Estimated by a model fitted to DFT

At the ML-estimated r2SCAN+rVV10 level, Ba₄Ta₂O₉ (0001) [P6₃/m]/aluminum nitride (0001)A [P6₃mc] shows a W_sep of 1.47 J/m2.
At the ML-estimated r2SCAN+rVV10 level, trinickel diselenide (101̄1) [R32]/arsenic triselenide (010) [P2₁/c] (remark: this method failed a lab check: work of separation) shows a W_sep of 0.51 J/m2.
At the ML-estimated r2SCAN+rVV10 level, Ti₉Se₂ (010) [Pbam]/hafnium (101̄0) [P6₃/mmc] shows a W_sep of 2.96 J/m2.
At the ML-estimated r2SCAN+rVV10 level, thulium (101̄1) [P6₃/mmc]/V₃Sb (111) [Pm3̄n] shows a W_sep of 3.25 J/m2.
According to ML-estimated r2SCAN+rVV10, Ce(111) on Re-ended ReB2(0001) (rhenium diboride structure) (remark: this method has passed no lab check, and failed one on pairs that react) has a W_sep of 3.95 J/m2.
According to ML-estimated r2SCAN+rVV10, magnesium diboride (101̄0) [P6/mmm]/Ru₂Si (100) [Pnma] has a W_sep of 6.1 J/m2.
According to ML-estimated r2SCAN+rVV10, zirconium (0001) [P6₃/mmc]/LaMg₂ (100) [Fd3̄m] has a W_sep of 2.31 J/m2.
According to ML-estimated r2SCAN+rVV10, Amm2 KNbO3(100) on I-42d CdGeAs2(100) has a W_sep of 0.7 J/m2.
At the ML-estimated r2SCAN+rVV10 level, indium (001) [I4/mmm]/Ru₇B₃ (101̄0) [P6₃mc] shows a W_sep of 2.83 J/m2.
At the ML-estimated r2SCAN+rVV10 level, holmium monosulfide (100) [Fm3̄m]/cadmium diarsenide (100) [I4₁22] (remark: this method failed a lab check: work of separation) shows a W_sep of 1.05 J/m2.
According to ML-estimated r2SCAN+rVV10, I4/m Ti4O5(101) on Pnma GeSe(100) (remark: this method failed a lab check: work of separation) has a W_sep of 2.07 J/m2.
According to ML-estimated r2SCAN+rVV10, sodium (111) [Im3̄m]/AuSn (0001) [P6₃/mmc] has a W_sep of 1.81 J/m2.
At the ML-estimated r2SCAN+rVV10 level, tungsten carbide (112̄0) [P6̄m2]/tin selenide (100) [Pnma] (remark: this method failed a lab check: work of separation) shows a W_sep of 1.59 J/m2.
According to ML-estimated r2SCAN+rVV10, boron phosphide (111)A [F4̄3m]/lithium peroxide (0001) [P6₃/mmc] has a W_sep of 1.49 J/m2.
At the ML-estimated r2SCAN+rVV10 level, gallium oxide (101̄1) [R3̄c]/silver hexafluoroantimonate (100) [Ia3̄] shows a W_sep of 0.93 J/m2.
According to ML-estimated r2SCAN+rVV10, scandium fluoride (110) [Pm3̄m]/beryllium sulfide (110) [F4̄3m] has a W_sep of 0.78 J/m2.